Estimates, from a fitted model

compound | ML-estimated formation enthalpy [eV atom⁻¹]
Al4 As4 Hg1 Se1 = -0.56
Al1 F1 O1 = -3.73
Br4 Hf1 = -1.58
NaTeO3 = -1.48
Rb1 Si10 = -0.05
Hg1 I4 Mg1 = -0.74
IrB2 = -0.17
Li3 O7 Sr2 Ti1 = -2.69
Ta₀.₆₄Nb₀.₃₆N₀.₉₈ = -1.27
Ir0.67Se1.92Te0.08 = -0.39
MoC = -0.19
Cr₀.₉₇W₀.₀₃N₀.₉₇ = -0.72
Mg1 S3 Ti1 = -1.51
Dy1 H3 = -0.63
I5 W1 = -0.15
Ni2TeO5 = -1.29
Ca2 O3 Rb2 = -2.37
Br7 Hf3 = -1.46
Fe2 La1 = 0.00
Ba11Zr10O31 = -3.69
CsPrAg2S3 = -1.27
Na2FeSnS4 (space group I-42m) = -0.91
F4 In1 K1 = -2.90
Bi2 La1 = -0.81